Approximate values from a learned model for known or invented materials (not calculations):

orthorhombic Gd7Co2Se2(0 2 1) surface [Imm2]
functional: ML-DFT (r2SCAN)
surface energy γ: 0.83 J/m2

Pm-3n Nb3Pt(100) on Pna21 CdP2(010)
functional: ML-r2SCAN+rVV10
remark: this method failed a lab check
work of separation per unit area: 2.70 J/m2

orthorhombic Sr7Sn3C2 [Cmmm]
functional: ML-hybrid DFT (HSE06)
predicted bandgap energy: 0.00 eV

monoclinic Cs3BP2 [P21/c], Ba substituting for Cs
functional: ML-hybrid DFT (HSE06)
remark: further charges may be stable
E(+/0) - E_VBM: 2.13 eV

monoclinic Cu2SeF [C2/m]
functional: ML-DFT (r2SCAN)
bulk modulus K: 49.9 GPa

orthorhombic Sc4Si [Pbcm]
functional: ML-DFT (r2SCAN)
shear modulus G: 40.8 GPa

1L Bi2Te3 in contact with Fe(110)
functional: ML-r2SCAN+rVV10 with HSE06 band edges
remark: this method failed a lab check
Schottky barrier Φn: -0.71 eV

P0.66Hf0.34Ox glass
functional: ML-r2SCAN+rVV10
remark: a learned potential made the glass
formation energy per atom (E_form): -2.82 eV/atom

FeGe2 [Cmce]
functional: ML-DFT (r2SCAN)
orientation-averaged linear expansion coefficient α(300 K): 14.0 ppm/K

Se0.68Ge0.17Al0.15 glass
functional: ML-hybrid DFT (HSE06)
remark: a learned potential made the glass
predicted band gap excluding tail states: 2.33 eV

rhombohedral As2Te2S [R-3m], H interstitial defect
functional: an ML model of the study of a defect (r2SCAN+rVV10, against HSE06's band edges)
remark: further charges may be stable
defect formation energy at mid-gap under the most favorable growth conditions: 1.40 eV

silicon tantalum oxynitride glass (Si0.69Ta0.31O1.877N0.186)
functional: ML-DFT (r2SCAN)
remark: a learned potential made the glass
formation energy per atom (ΔEf): -2.71 eV/atom